Estimates from a network trained on simulations (not first-principles results):

At the ML-r2SCAN level, Hf₅Ge₂Te in I4/mcm, #140 shows a minimum Drude plasma frequency over polarization directions of 2.4 eV.
According to ML-r2SCAN, Ba5Mg2Cu2Rh in R-3m has a minimum Drude plasma frequency over polarization directions of 2.1 eV.
According to ML-r2SCAN, Ta₅Ga₂Mg in I4/mcm, #140 has a minimum Drude plasma frequency over polarization directions of 2.7 eV.
According to ML-r2SCAN, Sr₂Mg₅Pt₅ in Pmmm, #47 has a minimum Drude plasma frequency over polarization directions of 3.7 eV.
At the ML-r2SCAN level, Ni₃Pt in R3̄m, #166 shows a minimum Drude plasma frequency over polarization directions of 5.7 eV.
At the ML-r2SCAN level, Ru₃Pt₂ in R3m, #160 shows a minimum Drude plasma frequency over polarization directions of 4.7 eV.
At the ML-r2SCAN level, ZrFeBC in P4/nmm, #129 shows a minimum Drude plasma frequency over polarization directions of 2.2 eV.
According to ML-r2SCAN, Ba₂RhAu₃Al₄ in P4̄m2, #115 has a minimum Drude plasma frequency over polarization directions of 2.5 eV.
At the ML-r2SCAN level, LaBe2C6 in C2/m shows a minimum Drude plasma frequency over polarization directions of 2.8 eV.
At the ML-r2SCAN level, Th₄Co₂Ni₂Ge₁₄C₅ in Pmmm, #47 shows a minimum Drude plasma frequency over polarization directions of 1.2 eV.
At the ML-r2SCAN level, Dy₂Au₂Ga in P4₂/mnm, #136 shows a minimum Drude plasma frequency over polarization directions of 2.9 eV.
At the ML-r2SCAN level, YbAu₂Si₂ in I4/mmm, #139 shows a minimum Drude plasma frequency over polarization directions of 4.6 eV.